Machine-learning estimates, not calculations

Calculations on P-4m2 Si3Ge(112) [diamond structure (110)] on Pnma NaMgF3(001) with ML-predicted r2SCAN+rVV10 yield a work per unit area to separate the interface into two free surfaces of 0.9 J/m^2.
With ML-predicted r2SCAN+rVV10, we obtain for I4/mcm Mo₂B(001) on a Cmcm LaRh(010) substrate a work per unit area to separate the interface into two free surfaces of 3.1 J/m^2.
Calculations on P3̄m1 Tm₂O₂S(0001) on an I4/mmm Sr₂ZnN₂(001) substrate with ML-predicted r2SCAN+rVV10 yield a work per unit area to separate the interface into two free surfaces of 1 J/m^2.
Calculations on Cmcm KCuO₂(010) on a F4̄3m BAs(111)A substrate with ML-predicted r2SCAN+rVV10 yield a work per unit area to separate the interface into two free surfaces of 0.2 J/m^2.
Calculations on P6₃/mmc RhTe(101̄0) on a Fm3̄m ZrO₂(110) substrate with ML-predicted r2SCAN+rVV10 (remark: this method failed a lab check: work of separation) yield a work per unit area to separate the interface into two free surfaces of 0.4 J/m^2.
With ML-predicted r2SCAN+rVV10, we obtain for P4̄m2 AlInAs₂(001) [zincblende (100)] on a Pnnm FeSe₂(101) substrate a work per unit area to separate the interface into two free surfaces of 0.9 J/m^2.
Calculations on Hf(0001) on Nb2C(0001) (anti-CdI2 structure) with ML-predicted r2SCAN+rVV10 (remark: this method has passed no lab check, and failed one on pairs that react) yield a reversible work per unit area to separate the interface into two free surfaces of 4.6 J/m^2.
Calculations on Pm3̄m Ti₃AlC(110) on a F4̄3m GaSb(100) substrate with ML-predicted r2SCAN+rVV10 (remark: this method failed a lab check: work of separation) yield a work per unit area to separate the interface into two free surfaces of 3.3 J/m^2.
Calculations on P6₃/mcm Ti₅Si₃(101̄0) on a Pnma Na₂S₅(011) substrate with ML-predicted r2SCAN+rVV10 (remark: this method failed a lab check: work of separation) yield a work per unit area to separate the interface into two free surfaces of 3.6 J/m^2.
Calculations on Pnma SrRuO₃(100) on a Fm3̄m NiSi₂(110) substrate with ML-predicted r2SCAN+rVV10 yield a work per unit area to separate the interface into two free surfaces of 2.4 J/m^2.
With ML-predicted r2SCAN+rVV10, we obtain for AgMg(110) on LaAlO3(11−20) (rhombohedral perovskite structure) (remark: this method failed a lab check: a work of adhesion's change between two substrates) a reversible work per unit area to separate the interface into two free surfaces of 1.3 J/m^2.
Calculations on Fm3̄m ZrO₂(111) on a R3̄m MgB₉N(0001) substrate with ML-predicted r2SCAN+rVV10 yield a work per unit area to separate the interface into two free surfaces of 1.3 J/m^2.
With ML-predicted r2SCAN+rVV10, we obtain for P2₁3 PtAl(100) on an Im3̄m Nb(100) substrate a work per unit area to separate the interface into two free surfaces of 4.2 J/m^2.
Calculations on P6₃/mmc Er(0001) on a P4/mmm MnIr(110) substrate with ML-predicted r2SCAN+rVV10 yield a work per unit area to separate the interface into two free surfaces of 3.8 J/m^2.
Calculations on Pm3̄m TiRe(100) on a P6̄m2 ZrTe(101̄0) substrate with ML-predicted r2SCAN+rVV10 yield a work per unit area to separate the interface into two free surfaces of 1.9 J/m^2.
With ML-predicted r2SCAN+rVV10, we obtain for Cmce Ga(001) on C2/m Ni3Sn4(20-1) a work per unit area to separate the interface into two free surfaces of 1.8 J/m^2.
Calculations on P6₃/mmc NiAs(101̄1) on a Fd3̄m HfMo₂(100) substrate with ML-predicted r2SCAN+rVV10 yield a work per unit area to separate the interface into two free surfaces of 4 J/m^2.
Calculations on Fm3̄m Co₂MnGa(110) on a R3c BiFeO₃(112̄0) substrate with ML-predicted r2SCAN+rVV10 (remark: this method failed a lab check: work of separation) yield a work per unit area to separate the interface into two free surfaces of 2.1 J/m^2.
With ML-predicted r2SCAN+rVV10, we obtain for Fm-3m Ag(110) on Fm-3m Pt(110) a work per unit area to separate the interface into two free surfaces of 3.9 J/m^2.
Calculations on an Al(111)/Ta₂C(011̄1) stack with ML-predicted r2SCAN+rVV10 (remark: this method has passed no lab check, and failed one on pairs that react) yield a reversible work per unit area to separate the interface into two free surfaces of 3 J/m^2.
With ML-predicted r2SCAN+rVV10, we obtain for Fm3̄m HoTe(100) on a Pm3̄m SrZrO₃(100) substrate (remark: this method failed a lab check: work of separation) a work per unit area to separate the interface into two free surfaces of 1.4 J/m^2.
Calculations on Fm3̄m RbCl(100) on a R3̄m KErTe₂(101̄4) substrate with ML-predicted r2SCAN+rVV10 yield a work per unit area to separate the interface into two free surfaces of 0.5 J/m^2.
Calculations on Cmcm YGe(010) on a P3̄1c Ti₆O(0001) substrate with ML-predicted r2SCAN+rVV10 yield a work per unit area to separate the interface into two free surfaces of 3.2 J/m^2.
Calculations on P6/mmm NbB₂(0001) on a P6₃/mmc Tc(101̄1) substrate with ML-predicted r2SCAN+rVV10 yield a work per unit area to separate the interface into two free surfaces of 6 J/m^2.
Calculations on Cmcm NiB(010) on an Im3̄m Fe(111) substrate with ML-predicted r2SCAN+rVV10 yield a work per unit area to separate the interface into two free surfaces of 4.1 J/m^2.
Calculations on P4/mbm Ta₃B₂(110) on a Fm3̄m ThGe(100) substrate with ML-predicted r2SCAN+rVV10 yield a work per unit area to separate the interface into two free surfaces of 3.1 J/m^2.
Calculations on Im3̄m W(100) on a P6₃/mmc GaS(0001) substrate with ML-predicted r2SCAN+rVV10 (remark: this method failed a lab check: work of separation) yield a work per unit area to separate the interface into two free surfaces of 1.6 J/m^2.
With ML-predicted r2SCAN+rVV10, we obtain for F-43m TiCoSb(110) on R-3m Ca2AsI(10-14) a work per unit area to separate the interface into two free surfaces of 0.9 J/m^2.
Calculations on I4/mmm ZrAl3(101) on I4/mmm HfH2(101) with ML-predicted r2SCAN+rVV10 yield a work per unit area to separate the interface into two free surfaces of 2.3 J/m^2.
Calculations on P6₃/mmc Tb(101̄1) on a Pnma TiSi(001) substrate with ML-predicted r2SCAN+rVV10 yield a work per unit area to separate the interface into two free surfaces of 3.1 J/m^2.
Calculations on P63/mmc Ti2AlN(10-10) on P-3m1 Ni2In3(01-11) with ML-predicted r2SCAN+rVV10 yield a work per unit area to separate the interface into two free surfaces of 1.6 J/m^2.
Calculations on Pm3̄m Ba₃SnO(110) on a R3̄m Ti₈C₅(0001) substrate with ML-predicted r2SCAN+rVV10 yield a work per unit area to separate the interface into two free surfaces of 1.1 J/m^2.